{"compound": "BaLa2PtSe6", "space_group": "P21/c", "method": "ML-r2SCAN shifted to the HSE06 gap", "photon energy at which the direct absorption coefficient reaches 1 μm⁻¹ [eV]": 1.55}
{"compound": "NaInGa2Cl8", "space_group": "P-3", "method": "ML-r2SCAN+rVV10 shifted to the HSE06 gap", "photon energy at which the direct absorption coefficient reaches 1 μm⁻¹ [eV]": 5.15}
{"compound": "MgRh2SnO6", "space_group": "R3", "method": "ML-r2SCAN shifted to the HSE06 gap", "photon energy at which the direct absorption coefficient reaches 1 μm⁻¹ [eV]": 3.05}
{"compound": "Ba3InO6", "space_group": "P1", "method": "ML-r2SCAN shifted to the HSE06 gap", "photon energy at which the direct absorption coefficient reaches 1 μm⁻¹ [eV]": 2.80}
{"compound": "Ba3Pb2ThO9", "space_group": "P-3m1", "method": "ML-r2SCAN shifted to the HSE06 gap", "photon energy at which the direct absorption coefficient reaches 1 μm⁻¹ [eV]": 2.62}
{"compound": "Cs2NaHoF6", "space_group": "I4/m", "method": "ML-r2SCAN shifted to the HSE06 gap", "photon energy at which the direct absorption coefficient reaches 1 μm⁻¹ [eV]": 9.17}
{"compound": "Mg2CrV3O11", "space_group": "P-1", "method": "ML-r2SCAN+U shifted to the HSE06 gap", "photon energy at which the direct absorption coefficient reaches 1 μm⁻¹ [eV]": 3.74}
{"compound": "Zn9H13N3OSSn", "space_group": "P21", "method": "ML-r2SCAN+rVV10 shifted to the HSE06 gap", "photon energy at which the direct absorption coefficient reaches 1 μm⁻¹ [eV]": 2.89}